| Formula | Symmetry | Functional | Formation energy per atom [eV per atom] |
|---|---|---|---|
| YScBi2W2O12 | Pnma | ML-DFT-r2SCAN | -2.52 |